Estimated by a model fitted to DFT

1. α-Co<sub>2</sub>Si (101)/grossite CaAl<sub>4</sub>O<sub>7</sub> (100) interface: estimated r²SCAN+rVV10 (remark: this method failed a lab check: work of separation) work of interfacial separation 1.07 J/m²
2. monoclinic MoO<sub>2</sub> (010)/hexagonal YB<sub>2</sub> (11-20) interface: estimated r²SCAN+rVV10 work of interfacial separation 2.14 J/m²
3. tetragonal Ti<sub>2</sub>N (110)/face-centered cubic Al (110) interface: estimated r²SCAN+rVV10 work of interfacial separation 3.54 J/m²
4. Fd-3m Ti2C(100) on Fm-3m Au(111): estimated r²SCAN+rVV10 work of interfacial separation 2.71 J/m²
5. hexagonal Tm (10-10)/hexagonal NiAs (10-11) interface: estimated r²SCAN+rVV10 work of interfacial separation 3.72 J/m²
6. NaCl-type LiI (100)/rhombohedral double perovskite Ba<sub>2</sub>BiSbO<sub>6</sub> (10-14) interface: estimated r²SCAN+rVV10 work of interfacial separation 0.68 J/m²
7. face-centered cubic Pt (100)/cubic YB<sub>6</sub> (111) interface: estimated r²SCAN+rVV10 work of interfacial separation 3.76 J/m²
8. orthorhombic V<sub>3</sub>B<sub>4</sub> (001)/orthorhombic OsAs<sub>2</sub> (010) interface: estimated r²SCAN+rVV10 (remark: this method failed a lab check: work of separation) work of interfacial separation 3.21 J/m²